cubic thallium rhodium oxide TlRh2O4 (Fd-3m, No. 227) | ML-r2SCAN meta-GGA | modulus of rigidity: 29.4 GPa
Ce(001)/S-terminated Ti2SC(0001) (211 MAX type) interface | ML-r2SCAN+rVV10 (remark: this method failed a lab check) | interfacial cleavage energy: 3.00 J/m^2
rhombohedral Zr5Si3N2 (R-3m, No. 166), (10-14) face | ML-RPBE | O adsorption energy (RPBE): -2.08 eV
tetragonal scandium titanium rhodium germanide ScTiRhGe3 (I4/mmm, No. 139) | ML-r2SCAN meta-GGA | formation energy per atom: -0.68 eV atom⁻¹